Estimates, from a fitted model

For each compound: ML-estimated electron effective mass [m₀]; ML-estimated bulk modulus [GPa]; ML-estimated thermal conductivity κ [W/m·K]
SbF is 0.369 25.1 7.0
SiZn2 is 0.288 77 8.5
GeC (germanium carbide) is 0.376 198 536
Pb0.9755Ce0.0245Se is 0.054 52 1.55
MgHg4O5 is 0.76 63 2.61
CdKSb is 0.093 25.2 1.64
S3Tm is 0.67 55 3.49
Co0.05Cd1.1In1.7Sn0.15O4 [Fd-3m] is 0.228 158 5.3